Estimates for ideal, clean interfaces

[ML-estimated r²SCAN+rVV10] film of L12 ThRh₃(110) on inverse perovskite K₃AuO(110) (remark: this method failed a lab check: work of separation): ideal work of separation (W_sep) = 1.62 J m-2
[ML-estimated r²SCAN+rVV10] film of cubic Mo₃Ge(100) on trigonal NiTe₂(0001): ideal work of separation (W_sep) = 2.48 J m-2